ML estimates for materials that may not exist (not first-principles results).

When glassy tin silicon zinc oxide (Si/(Sn+Si+Zn) = 0.35, Zn/(Sn+Si+Zn) = 0.29) is calculated with ML-r²SCAN (remark: a learned potential made the glass), the static dielectric constant is 10. We ran ML-r²SCAN on glassy hafnium niobium zirconium oxide (Nb/(Hf+Nb+Zr) = 0.26, Zr/(Hf+Nb+Zr) = 0.16) (remark: a learned potential made the glass) and found that its static dielectric constant is 21. We ran ML-r²SCAN on glassy hafnium tantalum titanium oxide (Ta/(Hf+Ta+Ti) = 0.26, Ti/(Hf+Ta+Ti) = 0.13) (remark: a learned potential made the glass) and found that its static dielectric constant is 20. When amorphous Zn56Sn39Ga5 oxide is calculated with ML-r²SCAN (remark: a learned potential made the glass), the static dielectric constant is 14. We ran ML-r²SCAN on glassy Hf-Ge-O (cation ratio Hf:Ge = 72:28) (remark: a learned potential made the glass) and found that its static dielectric constant is 15. When glassy aluminum lanthanum tantalum oxide (La/(Al+La+Ta) = 0.4, Ta/(Al+La+Ta) = 0.09) is calculated with ML-r²SCAN (remark: a learned potential made the glass), the static dielectric constant is 16. When glassy AlSiYON (34.6 at.% Al, 5.6 at.% Si, 3 at.% Y, 34.6 at.% O and 22.1 at.% N) is calculated with ML-r²SCAN (remark: a learned potential made the glass), the static dielectric constant is 10. We ran ML-r²SCAN on glassy Te-As-Si (31 at.% As and 9 at.% Si, balance Te) (remark: a learned potential made the glass) and found that its static dielectric constant is 21. We ran ML-r²SCAN on amorphous In60Zn21Mg19 oxide (remark: a learned potential made the glass) and found that its static dielectric constant is 14. We ran ML-r²SCAN on glassy silicon aluminum boron oxide (Si<sub>0.8</sub>Al<sub>0.1</sub>B<sub>0.1</sub>O<sub>1.9</sub>) (remark: a learned potential made the glass) and found that its static dielectric constant is 3.9. When glassy Al-La-O (cation ratio Al:La = 58:42) is calculated with ML-r²SCAN (remark: a learned potential made the glass), the static dielectric constant is 16. We ran ML-r²SCAN on glassy hafnium aluminum zirconium silicon oxide (Al/(Hf+Al+Zr+Si) = 0.32, Zr/(Hf+Al+Zr+Si) = 0.23, Si/(Hf+Al+Zr+Si) = 0.1) (remark: a learned potential made the glass) and found that its static dielectric constant is 15. We ran ML-r²SCAN on glassy S-As-Se-Ga (30 at.% As, 20 at.% Se and 14 at.% Ga, balance S) (remark: a learned potential made the glass) and found that its static dielectric constant is 12. We ran ML-r²SCAN on amorphous Si55Al24Ca21 oxynitride with 82% N (remark: a learned potential made the glass) and found that its static dielectric constant is 10. When glassy tin indium zirconium oxide (In/(Sn+In+Zr) = 0.16, Zr/(Sn+In+Zr) = 0.11) is calculated with ML-r²SCAN (remark: a learned potential made the glass), the static dielectric constant is 16. When glassy lanthanum tin oxide (Sn/(La+Sn) = 0.41) is calculated with ML-r²SCAN (remark: a learned potential made the glass), the static dielectric constant is 20. When glassy HfAlZrON (35 at.% Hf, 5.1 at.% Al, 2.1 at.% Zr, 9.8 at.% O and 48 at.% N) is calculated with ML-r²SCAN (remark: a learned potential made the glass), the static dielectric constant is 25. When glassy SiBiON (39.3 at.% Si, 2.1 at.% Bi, 12.3 at.% O and 46.3 at.% N) is calculated with ML-r²SCAN (remark: a learned potential made the glass), the static dielectric constant is 8. When glassy aluminum lanthanum yttrium phosphorus oxide (La/(Al+La+Y+P) = 0.22, Y/(Al+La+Y+P) = 0.14, P/(Al+La+Y+P) = 0.12) is calculated with ML-r²SCAN (remark: a learned potential made the glass), the static dielectric constant is 13. When amorphous Hf89Co11 oxide is calculated with ML-r²SCAN (remark: a learned potential made the glass), the static dielectric constant is 19. When glassy SiMgON (29 at.% Si, 9.7 at.% Mg, 48.4 at.% O and 12.9 at.% N) is calculated with ML-r²SCAN (remark: a learned potential made the glass), the static dielectric constant is 6.4. When glassy lanthanum strontium aluminum oxide (Sr/(La+Sr+Al) = 0.31, Al/(La+Sr+Al) = 0.25) is calculated with ML-r²SCAN (remark: a learned potential made the glass), the static dielectric constant is 18. We ran ML-r²SCAN on glassy H-S-N (24 at.% S and 19 at.% N, balance H, ρ = 1.984 g/cm³) (remark: a learned potential made the glass) and found that its static dielectric constant is 6.6. When glassy LaSrWON (34.73 at.% La, 7.82 at.% Sr, 0.87 at.% W, 44.7 at.% O and 11.88 at.% N) is calculated with ML-r²SCAN (remark: a learned potential made the glass), the static dielectric constant is 25. We ran ML-r²SCAN on glassy In-Sb-Se (32 at.% Sb and 29 at.% Se, balance In) (remark: a learned potential made the glass) and found that its static dielectric constant is 33. When glassy SiAlBON (25.8 at.% Si, 8 at.% Al, 6 at.% B, 35.5 at.% O and 24.7 at.% N) is calculated with ML-r²SCAN (remark: a learned potential made the glass), the static dielectric constant is 6.2. We ran ML-r²SCAN on glassy lanthanum silicon zirconium oxide (Si/(La+Si+Zr) = 0.33, Zr/(La+Si+Zr) = 0.3) (remark: a learned potential made the glass) and found that its static dielectric constant is 17. We ran ML-r²SCAN on glassy silicon magnesium barium oxide (Mg/(Si+Mg+Ba) = 0.22, Ba/(Si+Mg+Ba) = 0.12) (remark: a learned potential made the glass) and found that its static dielectric constant is 6.6. When glassy SiMgON (28.2 at.% Si, 12.1 at.% Mg, 42.4 at.% O and 17.3 at.% N) is calculated with ML-r²SCAN (remark: a learned potential made the glass), the static dielectric constant is 7.2. We ran ML-r²SCAN on glassy Ge-doped SiO<sub>2</sub> (4 cation % Ge) (remark: a learned potential made the glass) and found that its static dielectric constant is 3.8. We ran ML-r²SCAN on glassy tin zinc aluminum oxide (Sn<sub>0.88</sub>Zn<sub>0.06</sub>Al<sub>0.06</sub>O<sub>1.91</sub>) (remark: a learned potential made the glass) and found that its static dielectric constant is 14. We ran ML-r²SCAN on amorphous Hf38Zr29La21Mg12 oxynitride with 48% N (remark: a learned potential made the glass) and found that its static dielectric constant is 25.